* B6WO12 (space group Pnnm), (211) face: ML-r²SCAN ionization energy 8.0 eV
* Y12Bi3VO28 (space group C2/m), (30-1) surface: ML-r²SCAN ionization energy 6.1 eV
* orthorhombic ferric molybdate, (100) face: ML-r²SCAN ionization energy 8.1 eV
* Rb3GaS3 (space group P21/c), (012) face: ML-r²SCAN ionization energy 3.7 eV
* BaSrF4 (space group P31m), (10-10) face: ML-r²SCAN ionization energy 7.4 eV
* CdAs4O11 (space group C2/m), (10-1) surface: ML-r²SCAN ionization energy 8.1 eV
* BaCaMg2Bi2Te7 (space group Pnma), (201) surface: ML-r²SCAN ionization energy 4.9 eV
* MgGeI4 (space group C2/m), (001) face: ML-r²SCAN+rVV10 ionization energy 6.1 eV
* CuMg3O4 (space group Cmmm), (010) surface: ML-r²SCAN ionization energy 4.4 eV
* CaYAlHfO6 (space group P-1), (1-10) face: ML-r²SCAN ionization energy 6.1 eV
* CsScSe4 (space group P4/nbm), (001) face: ML-r²SCAN+rVV10 ionization energy 1.2 eV
* calcium pyrotantalate (space group Cmcm), (010) face: ML-r²SCAN+rVV10 ionization energy 6.8 eV
* B(OH)3 (space group P63/m), (10-10) face: ML-r²SCAN ionization energy 7.0 eV
* Y2Al4O9 (space group Pbam), (010) face: ML-PBEsol ionization energy 5.5 eV
* AgFeSe2 (space group I-42d), (100) surface: ML-r²SCAN ionization energy 5.9 eV
* Ta2WO7 (space group P42/mnm), (100) face: ML-r²SCAN+U ionization energy 5.7 eV
* Li2FCl (space group P4/mmm), (110) surface: ML-r²SCAN ionization energy 7.5 eV
* silicon nitride (space group P-43m), (100) face: ML-r²SCAN ionization energy 6.2 eV
* TlVAg34S20 (space group P-43m), (100) face: ML-r²SCAN ionization energy 5.2 eV
* K2BiSn(PO4)3 (space group Cc), (010) surface: ML-r²SCAN ionization energy 6.6 eV
* TiGeRuO6 (space group P21), (102) face: ML-r²SCAN ionization energy 6.4 eV
* La6MoO12 (space group R-3), (0001) face: ML-r²SCAN+rVV10 ionization energy 5.6 eV
* NaMgGeSi2N5 (space group P21), (11-1) surface: ML-r²SCAN ionization energy 4.4 eV
* Mg2BeTeSe2 (space group P63mc), (10-10) face: ML-r²SCAN+rVV10 ionization energy 6.0 eV